Machine-learning estimates, not calculations

A complex of Fe at an interstitial site and a single Li interstitial at nearest-neighbour separation in 4H-SiC was studied in ML-HSE06 (remark: shallow levels aren't counted), where its ε(+1/-1) − E_V equals 2.95 eV. The P_Ge-K_i complex in tetragonal GeO2 was studied in ML-predicted HSE06 (remark: shallow levels aren't counted), where its transition level for +2/0 relative to the VBM equals 3.09 eV.